Estimated by a model fitted to DFT

[ML-estimated r2SCAN+rVV10] Pmc21 InGaN2(110) [wurtzite (10-10)] covered by I4/mmm In(110) (remark: this method failed a lab check: work of separation): W_sep = 1.47 J/m^2
[ML-estimated r2SCAN+rVV10] Pm-3m NbO(100) on R-3c Fe2O3(0001) (remark: this method failed a lab check: work of separation): W_sep = 2.63 J/m^2
[ML-estimated r2SCAN+rVV10] Pm-3m BaSnO3(100) on R-3m Al4C3(0001): W_sep = 1.81 J/m^2
[ML-estimated r2SCAN+rVV10] P63/mmc MoTe2(0001) covered by Pm-3m PrHg(111) (remark: this method failed a lab check: work of separation): W_sep = 1.06 J/m^2